Task: estimate the ML-r²SCAN result for Ti3Tc2Tl (space group R32).
Answer: density of states at the Fermi level 0.62 per eV per atom

Q: What does ML-r²SCAN+rVV10 give for a film of Mg (0001) on Al-terminated Ti$_2$AlC (0001)?
A: The interfacial distance is 2.42 Å.

Q: What does ML-r²SCAN give for KRbTa3Nb3O16 (space group Ibam)?
A: The ionic dielectric constant ε$_{ion}$ is 48.

Q: What does ML-r²SCAN with spin–orbit coupling give for CeNa$_2$Cl$_6$ (space group P$\bar{3}$1c, trigonal)?
A: The band gap E$_g$ including spin-orbit coupling (r2SCAN) is 1.78 eV.

Q: What does ML-r²SCAN give for Nb$_2$CuYO$_8$ (space group Pban, orthorhombic)?
A: The electronic polarisability is 22.4 Å³ per formula unit.

Task: estimate the ML-r²SCAN+rVV10 shifted to the HSE06 gap result for Sr$_2$Rb$_3$I$_2$Br$_5$ (space group P1, triclinic).
Answer: coefficient of direct absorption for 589 nm light 0.0 per μm

Task: estimate the ML-r²SCAN result for Os$_2$LaNb$_3$ (space group Cmmm, orthorhombic).
Answer: ρ$_{0λ}$ along the best axis 12.9 ×10⁻¹⁶ Ω m²

Q: What does ML-r²SCAN+rVV10 shifted to the HSE06 gap give for C$_{26}$H$_{20}$B$_2$Br$_2$N$_4$O$_4$ (space group P$\bar{1}$, triclinic)?
A: The refractive index n (λ → ∞) is 1.96.

Task: estimate the ML-r²SCAN result for Nb$_2$Ta$_2$Hf$_9$Se (space group Pmm2, orthorhombic).
Answer: longitudinal wave velocity 3.91 km/s

Q: What does ML-r²SCAN with spin–orbit coupling give for CrBeMg$_2$N$_4$ (space group I$\bar{4}$2m, tetragonal)?
A: The spin-splitting parameter α of the conduction band is 0.0570 eV Å.

Q: What does ML-r²SCAN+rVV10 give for (H$_3$O)NO$_3$ (oxonium nitrate) (space group Pna2$_1$, orthorhombic)?
A: The volumetric mass density is 1.89 g/cc.

Task: estimate the ML-r²SCAN result for Sn$_2$Zr$_3$CrSc$_3$ (space group P$\bar{6}$2m, hexagonal).
Answer: ε$_2$ at 5 eV excluding the intraband (Drude) term 7.95

Q: What does ML-r²SCAN give for Ga$_3$RuSc (space group Cmmm, orthorhombic)?
A: The interconnect figure of merit ρλ is 20.4 ×10⁻¹⁶ Ω m².

Q: What does ML-r²SCAN give for Ba4Dy6Nb7Sn6Ge (space group C2/m)?
A: The rms band velocity at the Fermi level is 2.35 ×10⁵ m/s.

Task: estimate the ML-r²SCAN result for MnCeSr$_2$O$_6$ (space group P2$_1$/c, monoclinic).
Answer: Curie-Weiss temperature θ$_{CW}$ -38 K

Q: What does ML-r²SCAN+U give for CuBF$_5$ (space group C2/c, monoclinic)?
A: The phonon free energy F$_{ph}$(100 K) is 72.4 meV per atom.